According to ML-r2SCAN, non-crystalline Ge62Sb38 (remark: a learned potential made the glass) has a static dielectric constant ε0 of 29.1.